Estimated by a model fitted to DFT

| Compound | Space group | System | Method | Remark | Result |
|---|---|---|---|---|---|
| cubic Sc2O3 | Ia-3 | Mo on Sc's site next to Sr on Sc's site | surrogate HSE06 | - | binding energy with pair and constituents neutral 3.96 eV |
| diamond cubic Si | - | complex of a Ge atom occupying a Si site and Pd on the Si site | surrogate HSE06 | shallow levels aren't counted | thermodynamic +1/0 level above the valence band 0.32 eV |
| 4H-SiC | - | +1 state of mobile interstitial P | surrogate r2SCAN | - | activation energy for migration 1.59 eV |
| wurtzite AlN | - | C interstitial adjacent to the V_Al defect | ML-predicted HSE06 | - | complex binding energy for total charge -2 3.77 eV |
| monoclinic HfO2 | - | yttrium on the hafnium site beside arsenic on the hafnium site | ML-HSE06 | shallow levels aren't counted | CBM-referenced depth of ε(0/-2) 2.17 eV |
| InGaZnO4 | P2/m | Mn on In's site next to Y on In's site, an ordered alloy | ML-estimated HSE06 | - | binding energy (positive if they attract) (Mn_In(+1) + Y_In(0) → Mn_In–Y_In(+1)) 0.14 eV |
| SiGe, ordered as zinc blende (the real alloy is random) | - | As on Si's site next to Ge on Si's site | surrogate HSE06 | - | defect-pair binding energy for As_Si(+1) + Ge_Si(0) → As_Si–Ge_Si(+1) -0.01 eV |
| tetragonal SrTiO3 | - | mobile interstitial I [+3] | ML-estimated HSE06 | - | rate-limiting migration barrier 1.59 eV |
| sinoite (Si2N2O) | - | B_Si-Y_Si complex | ML-HSE06 | shallow levels aren't counted | thermodynamic 0/-1 level above the valence band 1.44 eV |
| C | Fd-3m | Se_C substitutional defect adjacent to one Be atom in place of a host C atom | surrogate HSE06 | - | binding energy for Be_C(-2) + Se_C(+1) → Be_C–Se_C(-1) 3.53 eV |
| zinc-blende ZnTe | - | Ge atom at an interstitial site with charge +2 | ML-r2SCAN | - | long-range migration barrier 0.89 eV |
| θ-Al2O3 | - | Na on Al moving with a neighbouring V_Al [-5] | ML-predicted r2SCAN | - | activation energy for migration 2.64 eV |